Estimated by a model fitted to DFT

## niobium monoxide-type NbO(110)/AgMg(110) interface
ML-r²SCAN+rVV10 results
remark: this method has passed no lab check, and failed one on pairs that react
work of separation (WoS): 2.15 J/m^2

## F-43m NiMnSb(111) on P6/mmm LaZn5(10-10)
ML-r²SCAN+rVV10 results
work of interfacial separation: 2.74 J/m^2

## Ca(111) on BeAl2O4(100) (olivine structure)
ML-r²SCAN+rVV10 results
remark: this method failed a lab check: a work of adhesion's change between two substrates
work of separation (WoS): 1.99 J/m^2

## cubic TmMg(100) on top of cubic RbI(100)
ML-r²SCAN+rVV10 results
remark: this method failed a lab check: work of separation
work of interfacial separation: 0.45 J/m^2

## tetragonal Ba₃TiS₅(001) on top of tetragonal LaOBr(001)
ML-r²SCAN+rVV10 results
work of interfacial separation: 0.46 J/m^2

## SnSe(100) [Pnma] on top of high-temperature BaSiO₃(001)
ML-r²SCAN+rVV10 results
work of interfacial separation: 0.5 J/m^2

## A15 W(100) on top of cubic V₃Sb(110)
ML-r²SCAN+rVV10 results
work of interfacial separation: 6.51 J/m^2

## Fm-3m Pd(110) on P63/mcm Zr5Si3(10-10)
ML-r²SCAN+rVV10 results
work of interfacial separation: 5.24 J/m^2

## orthorhombic LaRhO₃(100) on top of tetragonal ZnF₂(100)
ML-r²SCAN+rVV10 results
work of interfacial separation: 1.8 J/m^2

## rhombohedral B₁₃C₂(0001) on top of cubic TmAu(111)
ML-r²SCAN+rVV10 results
work of interfacial separation: 3.22 J/m^2

## D019 Ti₃Al(0001) on top of tetragonal InGaAs₂(100) [zincblende (110)]
ML-r²SCAN+rVV10 results
remark: this method failed a lab check: work of separation
work of interfacial separation: 2.46 J/m^2

## tetragonal RuIn₃(101) on top of cubic Si(111)
ML-r²SCAN+rVV10 results
work of interfacial separation: 2.2 J/m^2

## I4/mmm CaO2(001) on I-42d SiO2(001)
ML-r²SCAN+rVV10 results
work of interfacial separation: 1.2 J/m^2

## I4/mmm Ba2SnO4(001) on Fm-3m K2Te(111)
ML-r²SCAN+rVV10 results
work of interfacial separation: 0.3 J/m^2

## CsCl-type TiTc(110) on top of trigonal TiSe₂(0001)
ML-r²SCAN+rVV10 results
work of interfacial separation: 2.12 J/m^2

## cubic pyrochlore Ca₂Ta₂O₇(100) on top of cubic SrTe(100)
ML-r²SCAN+rVV10 results
work of interfacial separation: 0.63 J/m^2

## P4/mmm MnPd(110) on I4/mmm Gd2BiO2(101)
ML-r²SCAN+rVV10 results
work of interfacial separation: 1.9 J/m^2

## wurtzite CuI(11-20) on top of trigonal GeO₂(10-11)
ML-r²SCAN+rVV10 results
work of interfacial separation: 0.35 J/m^2

## wolframite-type MgWO₄(−111)/Pb(001) interface
ML-r²SCAN+rVV10 results
remark: this method failed a lab check: a work of adhesion's change between two substrates
work of separation (WoS): 0.36 J/m^2

## tetragonal Hf₂Si(101) on top of orthorhombic ZrPtGe(001)
ML-r²SCAN+rVV10 results
work of interfacial separation: 3.98 J/m^2

## tetragonal NbP(103) on top of rhombohedral InBO₃(10-14)
ML-r²SCAN+rVV10 results
remark: this method failed a lab check: work of separation
work of interfacial separation: 0.98 J/m^2

## B35 CoSn(0001) on top of C11b TaNi₂(110)
ML-r²SCAN+rVV10 results
work of interfacial separation: 4.79 J/m^2

## I4/mmm Pr2O2Te(101) on P-421m BaS3(101)
ML-r²SCAN+rVV10 results
work of interfacial separation: 0.76 J/m^2

## cubic Fe(100) on top of B1 CdO(100)
ML-r²SCAN+rVV10 results
remark: this method failed a lab check: work of separation
work of interfacial separation: 1.72 J/m^2